Rough figures, taken from calculations and perturbed at random

Crystal, System, Method, Remark, Result
monoclinic HfO2, first-neighbour pair formed by Si at a site normally held by Hf and Al substituting for Hf, approximate HSE06, the host may rearrange around Al_Hf–Si_Hf(+2); the host may rearrange around Al_Hf(+1), binding energy evaluated at the host's own trapped hole's level 0.92 eV
wurtzite ZnO, S_O substitution beside Li on the Zn site, approximate HSE06, Li_Zn probably holds its hole too weakly here, pair binding energy for a Fermi level at the conduction band's bottom 0.06 eV